Estimates, from a fitted model

# ML-estimated linear expansion coefficient [10⁻⁶/K]; ML-estimated formation enthalpy [eV/atom]; ML-estimated thermal conductivity [W/(m K)]; ML-estimated rigidity [GPa]
TiAlW₂C₂: 8, -0.47, 15.0, 133
WB₂O₆: 14, -2.36, 8.4, 37.8
In₆GeTe₁₀: 13, -0.37, 0.71, 12.8
Bi3PS7: 15, -0.32, 0.78, 17.2
Sb₁.₈₈Te₃As₀.₁₂: 17, -0.12, 1.04, 18.1
Nb₀.₉₉Rh₀.₀₁: 7.5, -0.04, 42.7, 34.8
Sr2Sb3P10BrO31: 14, -2.38, 1.74, 27.9
CsSrCl₃: 33, -2.66, 1.05, 10.7